# Values estimated by a neural network for known or invented materials

PtS (100) with an InN (0001)A overlayer by ML-r2SCAN+rVV10 with HSE06 band edges → barrier height for holes going from InN to PtS -0.66 eV
BaI2 (100) with a CuRhO2 (11-20) overlayer by ML-r2SCAN+rVV10 with HSE06 band edges → barrier height for holes going from CuRhO2 to BaI2 0.59 eV
R-3m NaLuS2(0001) on P42/mnm GeO2(110) by ML-r2SCAN+rVV10 with HSE06 band edges → barrier height for holes going from NaLuS2 to GeO2 3.59 eV
Pm-3m Ca3SnO(110) on I-42d CuBS2(103), fit 2 by ML-r2SCAN+rVV10 with HSE06 band edges → barrier height for holes going from Ca3SnO to CuBS2 1.99 eV
P21/m ZrS3(001) on Fd-3m Si(111) by ML-r2SCAN+rVV10 with HSE06 band edges → barrier height for holes going from ZrS3 to Si -0.79 eV
Pnma BaI2(100) on F-43m GaAs(100), fit 2 by ML-r2SCAN+rVV10 with HSE06 band edges → barrier height for holes going from BaI2 to GaAs -1.79 eV
Pnma LaYO3(110) on P63/m Si3N4(0001) by ML-r2SCAN+rVV10 with HSE06 band edges → barrier height for holes going from LaYO3 to Si3N4 -1.91 eV
hexagonal BN (0001) with an Ag2SO4 (001) overlayer by ML-r2SCAN+rVV10 with HSE06 band edges → barrier height for holes going from Ag2SO4 to BN -0.03 eV
P63/mmc GaS(0001) on Pa-3 MgTe2(110) by ML-r2SCAN+rVV10 with HSE06 band edges → barrier height for holes going from GaS to MgTe2 -0.79 eV
BaMgF4 (010) with a hexagonal BN (0001) overlayer by ML-r2SCAN+rVV10 with HSE06 band edges → barrier height for holes going from BN to BaMgF4 3.52 eV
InGaSb2 (100) [zincblende (110)] with a monoclinic HfO2 (10-1) overlayer by ML-r2SCAN+rVV10 with HSE06 band edges → barrier height for holes going from HfO2 to InGaSb2 -3.55 eV
cubic ZnS (110) with a Xe (110) overlayer, fit 2 by ML-r2SCAN+rVV10 with HSE06 band edges → barrier height for holes going from Xe to ZnS -1.44 eV